# Values estimated by a neural network for known or invented materials (not first-principles results)

formula & symmetry & method & predicted E$_g$ [eV] \\
\hline
monoclinic Ru$_8$ON$_3$ & C2/m, monoclinic & ML-DFT-PBEsol & 0.00 \\
Ti4Tc3Pb9O16 & Fmmm & ML-r2SCAN+U & 0.00 \\
KAg2Br3 & I4/mmm & ML-r2SCAN+rVV10 & 1.71 \\
orthorhombic Ni$_9$Zn$_2$CeCa$_3$ & Immm, orthorhombic & ML-DFT (r2SCAN) & 0.00 \\
tetragonal GaTlSi$_2$O$_6$ & I4$_1$/a, tetragonal & ML-DFT (r2SCAN) & 4.67 \\
monoclinic sodium lanthanum oxide (NaLaO$_2$) & P2$_1$/m, monoclinic & ML-r2SCAN+rVV10 & 3.97 \\
monoclinic ZrCu$_2$Te$_2$S & C2/m, monoclinic & ML-DFT (r2SCAN) & 0.22 \\
LiRuPuO6 & Pc & ML-DFT (r2SCAN) & 0.40 \\